Estimates, from a fitted model

For each compound: ML-estimated bandgap [electron volts]; ML-estimated bulk modulus [gigapascals]
CsSc(SnSe3)2, 1.58, 20.7
CsEuSe2, 1.59, 33.8
BaLi2Ge0.8Sn0.2Se4, 2.35, 34.5
Cs2InGaTe4, 1.84, 14.9
Mo0.01In1.99O3 (No. 206), 3.04, 187
Ba0.9Ca1.1Ge, 0.88, 32.7
Cd3.2Ga5RbS12Zn0.8, 3.08, 39.3
Mn0.98Ga0.0402Fe1.9698O4, 1.57, 160
FeTiTaO6 (Pbcn), 2.08, 188
BaPd3O4, 0.41, 149
MnTl10V3In3S18, 1.57, 29.1
Ca4HgTe5, 1.90, 39.5
Rb2In0.96Al0.04GaTe4, 1.67, 17.5
CsZn0.06W1.94O6, 3.05, 88
Rb0.03Cs0.97EuBr3 (No. 62), 2.91, 16.6
Ba2Y6Zn2O13, 4.82, 130
Ce2Dy4InGaS12, 1.64, 77
I0.99Br0.01, 1.24, 7.9
Na7AsS6, 2.61, 25.3
LiSc(MnO3)2 (Pnma), 1.54, 176
CuGa0.75Cr0.25O2, 2.68, 175
Mn0.2Fe0.8O, 1.78, 149
LaMg3P3, 1.12, 59
Cs4SnCl6, 4.10, 12.4